{"compound": "Ca/GaN (0001)", "method": "ML-DFT-r2SCAN", "interface energy per unit area [J m⁻²]": -0.1}
{"compound": "YNi on AlN(10-10)", "method": "ML-DFT-r2SCAN", "interface energy per unit area [J m⁻²]": 1.2}
{"compound": "NbCr₂/CdZnTe₂ (110)", "method": "ML-DFT-r2SCAN", "interface energy per unit area [J m⁻²]": 1.1}
{"compound": "V3Pd on Si(001), with segregated H", "method": "ML-DFT-r2SCAN", "interface energy per unit area [J m⁻²]": 0.3}